# Predictions of a model fitted to DFT

When a neutral Ru vacancy in PdRuGe (Ima2) (Ru-rich) is calculated with ML-r²SCAN, the formation energy is 0.55 eV. We ran ML-r2SCAN with HSE06 band edges on P-site S in GaAlP2 (P-4m2) (in the growth that favours it most) (remark: further charges may be stable) and found that its formation energy with Fermi level in mid gap is 0.29 eV. We ran ML-r²SCAN on the (10-10) surface of TlCuZn12S14 (R3) and found that its ionization energy is 5.50 eV. We ran ML-r²SCAN on HoZr3Ir2 (100) (Fd-3m) and found that its work function is 3.36 eV. We ran ML-r2SCAN+rVV10 on Si0.62Al0.28Zr0.1O1.86 glass (remark: a learned potential made the glass) and found that its Young's modulus is 78 GPa. When a neutral Zr-site vacancy in Ba2ZrSnO6 (Fm-3m) (Zr-rich) is calculated with ML-r²SCAN, the formation energy is 16.37 eV. We ran ML-r2SCAN+rVV10 with HSE06 band edges on the TaSe2/1L-InSe junction (remark: this method failed a lab check) and found that its electron barrier is 1.41 eV. We ran ML-r2SCAN with HSE06 band edges on O-site As in barium tungsten oxide (BaWO4) (I41/a) (in the growth that favours it most) (remark: further charges may be stable) and found that its formation energy with Fermi level in mid gap is 3.09 eV. When amorphous Al83B17 oxynitride with 23% N is calculated with ML-r2SCAN+rVV10 (remark: a learned potential made the glass), the Young's modulus is 163 GPa. We ran ML-r2SCAN+rVV10 with HSE06 band edges on Fm-3m RbBr(110) on P63/mmc WSe2(0001) and found that its valence offset (film less substrate) is -1.53 eV. We ran ML-r²SCAN on HfCr3As4 (P-3m1) and found that its mean linear thermal expansion at 300 K is 11.3 ppm/K. We ran ML-r²SCAN on BaCu(SO3)2 (Pmn21) and found that its formation energy is -1.74 eV/atom.